Machine-learning estimates, not calculations

ML-estimated r2SCAN+rVV10 run on Pnma CaH₂(001)/I4₁/amd GdVO₄(110) finished: work of separation = 0.8 J/m²
ML-estimated r2SCAN+rVV10 run on P4/mbm Ta₃B₂(100)/P6₃/mmc Re(101̄1) finished: work of separation = 5.8 J/m²
ML-estimated r2SCAN+rVV10 run on Be(0001) in contact with Ti-terminated Ti₃AlC₂(0001) (remark: this method has passed no lab check, and failed one on pairs that react) finished: work of separation = 4.3 J/m²
ML-estimated r2SCAN+rVV10 run on Pnma GdGaO₃(001)/F4̄3m YNiSb(110) finished: work of separation = 1.4 J/m²
ML-estimated r2SCAN+rVV10 run on Im3̄m Mo(110)/Ia3̄ Gd₂O₃(110) (remark: this method failed a lab check: work of separation) finished: work of separation = 1.9 J/m²
ML-estimated r2SCAN+rVV10 run on P6₂22 TaGe₂(0001)/F4̄3m ZnTe(111)B (remark: this method failed a lab check: work of separation) finished: work of separation = 1.1 J/m²
ML-estimated r2SCAN+rVV10 run on Pm3̄m NdHg(110)/Fd3̄m ZrW₂(110) finished: work of separation = 3.2 J/m²
ML-estimated r2SCAN+rVV10 run on P6₃/mmc NiAs(101̄0)/R3̄m Bi₂Te₂S(0001) (remark: this method failed a lab check: work of separation) finished: work of separation = 0.3 J/m²
ML-estimated r2SCAN+rVV10 run on P6/mmm YB₂(101̄0)/P2₁/c MoO₂(010) finished: work of separation = 3.4 J/m²
ML-estimated r2SCAN+rVV10 run on P-6m2 NbN(10-12) on P4/mmm SrNb4O6(001) finished: work of separation = 2.6 J/m²
ML-estimated r2SCAN+rVV10 run on Ni(111) on Ti-ended Ti3SiC2(0001) (312 MAX structure) (remark: this method has passed no lab check, and failed one on pairs that react) finished: work of separation = 5.3 J/m²
ML-estimated r2SCAN+rVV10 run on I4/mmm Ba₂ZrS₄(001)/P4₂/ncm AuI(001) finished: work of separation = 0.3 J/m²
ML-estimated r2SCAN+rVV10 run on Fd-3m Ca2Ta2O7(110) on Fd-3m La2Zr2O7(110) finished: work of separation = 2.8 J/m²
ML-estimated r2SCAN+rVV10 run on Cmc21 Bi2SiO5(110) on I41/a CaZnF4(001) finished: work of separation = 0.6 J/m²
ML-estimated r2SCAN+rVV10 run on Fm3̄m MgO(100)/Pnnm FeAs₂(010) finished: work of separation = 0.5 J/m²
ML-estimated r2SCAN+rVV10 run on Cmcm ZrGe2(001) on I4/mcm Ir3Si(001) finished: work of separation = 4.1 J/m²
ML-estimated r2SCAN+rVV10 run on Fdd2 Ba₃P₄(100)/Fm3̄m Li₂Te(110) finished: work of separation = 0.7 J/m²
ML-estimated r2SCAN+rVV10 run on P63/mmc Ti2InN(10-10) on I41/amd ScVO4(110) (remark: this method failed a lab check: work of separation) finished: work of separation = 1.3 J/m²
ML-estimated r2SCAN+rVV10 run on Ru(0001) in contact with MoN(0001) (remark: this method has passed no lab check, and failed one on pairs that react) finished: work of separation = 4 J/m²
ML-estimated r2SCAN+rVV10 run on Fm-3m Pt(100) on Fm-3m Co(111) finished: work of separation = 4.7 J/m²
ML-estimated r2SCAN+rVV10 run on Y(0001) in contact with LaGaO₃(010) (remark: this method failed a lab check: a work of adhesion's change between two substrates) finished: work of separation = 3.9 J/m²
ML-estimated r2SCAN+rVV10 run on Pm3̄m HfRu(111)/Pm3̄m BaNbO₃(100) finished: work of separation = 2.6 J/m²
ML-estimated r2SCAN+rVV10 run on Fm-3m HoAs(100) on P4/mmm TlAlF4(001) (remark: this method failed a lab check: work of separation) finished: work of separation = 0.4 J/m²
ML-estimated r2SCAN+rVV10 run on F4̄3m ZnTe(100)/Imma Zn₂SnO₄(001) [spinel (100)] finished: work of separation = 1.3 J/m²
ML-estimated r2SCAN+rVV10 run on F4̄3m TaRuSb(110)/I4/mmm Ba₂SnO₄(001) finished: work of separation = 1.7 J/m²
ML-estimated r2SCAN+rVV10 run on P6/mmm TiB₂(101̄1)/Pnma LaYO₃(100) (remark: this method failed a lab check: work of separation) finished: work of separation = 1.8 J/m²
ML-estimated r2SCAN+rVV10 run on Fm3̄m ZrN(100)/Pm3̄m Ti₃AlC(100) finished: work of separation = 2.7 J/m²
ML-estimated r2SCAN+rVV10 run on Fm3̄m K₂S(111)/Pnma YAlO₃(110) finished: work of separation = 1.1 J/m²
ML-estimated r2SCAN+rVV10 run on Pm3̄m ScRh₃(110)/Im3̄m Nb(110) finished: work of separation = 5.1 J/m²
ML-estimated r2SCAN+rVV10 run on I4̄2m Cu₂HgSiTe₄(001)/P4/nmm SnO(001) finished: work of separation = 0.4 J/m²
ML-estimated r2SCAN+rVV10 run on I4/mmm HfH₂(112)/I4₁/amd LuVO₄(110) (remark: this method failed a lab check: work of separation) finished: work of separation = 2 J/m²
ML-estimated r2SCAN+rVV10 run on P6₃/mmc VP(101̄0)/P6₃/mmc Ru(0001) finished: work of separation = 3.9 J/m²